Estimates for ideal, clean interfaces

Formula, Method, Remark, Ideal work of separation [J/m^2]
tetragonal AgInS₂ (101)/half-Heusler NbFeSb (110) stack, estimated r²SCAN+rVV10, -, 1.77
orthorhombic SrSn (111)/orthorhombic AuSn₄ (010) stack, estimated r²SCAN+rVV10, -, 1.04
cubic TiW (111) [bcc (111)]/hexagonal Ru₇B₃ (10-10) stack, estimated r²SCAN+rVV10, -, 5.88
orthorhombic CaSO₄ (010)/anti-Ruddlesden-Popper Na₄OI₂ (001) stack, estimated r²SCAN+rVV10, -, 0.21
Fm-3m Pt(111) on Fddd RuGa2(010), estimated r²SCAN+rVV10, this method failed a lab check: work of separation, 3.94
P21/m TaSe3(10-1) on Immm LiC(011), estimated r²SCAN+rVV10, this method failed a lab check: work of separation, 0.29
cubic Ir (110)/orthorhombic LaRh (010) stack, estimated r²SCAN+rVV10, -, 4.06
Fd-3m PrMg2(100) on P42/ncm AuI(001), estimated r²SCAN+rVV10, this method failed a lab check: work of separation, 1.8
MgCu2-type YNi₂ (100)/monoclinic BiVO₄ (010) stack, estimated r²SCAN+rVV10, this method failed a lab check: work of separation, 2.25
anosovite-type Ta₃N₅ (110)/orthorhombic AlGaN₂ (100) [wurtzite (11-20)] stack, estimated r²SCAN+rVV10, -, 2.01
Ta(110) on LiTaO3(11−20) (lithium niobate structure), estimated r²SCAN+rVV10, this method failed a lab check: a work of adhesion's change between two substrates, 2.62
orthorhombic ThS₂ (001)/zircon-type YVO₄ (100) stack, estimated r²SCAN+rVV10, -, 0.69
hexagonal Be (0001)/rhombohedral Ni₃C (01-12) stack, estimated r²SCAN+rVV10, -, 4.16
Pm-3m YAg(100) on I-42m Zr3GeO8(001), estimated r²SCAN+rVV10, this method failed a lab check: work of separation, 3.97
C2/m NbSb2(20-1) on P-1 CaGe2O5(10-1), estimated r²SCAN+rVV10, this method failed a lab check: work of separation, 0.92
t-ZrO₂ (001)/tetragonal BaMoO₄ (001) stack, estimated r²SCAN+rVV10, -, 1.04
orthorhombic WP₂ (010)/wurtzite-stannite Cu₂MgSiS₄ (010) stack, estimated r²SCAN+rVV10, this method failed a lab check: work of separation, 0.41
P213 PtAl(110) on Pm-3m YPt3(100), estimated r²SCAN+rVV10, -, 3.98
cubic LaPd₃ (110)/trigonal IrGe₄ (10-11) stack, estimated r²SCAN+rVV10, -, 2.85
Al-terminated AlB₂ (0001) covered by Zr (0001), estimated r²SCAN+rVV10, "this method has passed no lab check, and failed one on pairs that react", 3.77
hexagonal close-packed Os (10-10)/cubic PtSn₂ (110) stack, estimated r²SCAN+rVV10, -, 3
γ-Ni (111)/CuAu-type NbIr (110) stack, estimated r²SCAN+rVV10, -, 4.95
Pmn21 AgCd2GaS4(110) on F-43m GaN(111)A, estimated r²SCAN+rVV10, -, 1.4
cubic InAs (110)/chalcopyrite CuInTe₂ (001) stack, estimated r²SCAN+rVV10, -, 0.81
orthorhombic SrSn (010)/hexagonal Ti₂InN (0001) stack, estimated r²SCAN+rVV10, -, 1.76
P63/mmc Tb(0001) on Im-3m Nb(100), estimated r²SCAN+rVV10, -, 3.12
YVO₄ (110) covered by Ir (111), estimated r²SCAN+rVV10, this method failed a lab check: a work of adhesion's change between two substrates, 0.97
cubic YZn (100)/tetragonal CuAl₂ (211) stack, estimated r²SCAN+rVV10, -, 2.83
trigonal MgBe₂N₂ (0001)/antifluorite Be₂C (111) stack, estimated r²SCAN+rVV10, -, 3.67
cubic Laves phase NdMg₂ (110)/hexagonal ZrB₂ (10-11) stack, estimated r²SCAN+rVV10, -, 2.57
cubic MgAg (111)/cubic TaC (100) stack, estimated r²SCAN+rVV10, -, 1.66
I4/mcm Co2B(101) on P-3m1 TiTe2(0001), estimated r²SCAN+rVV10, -, 1.43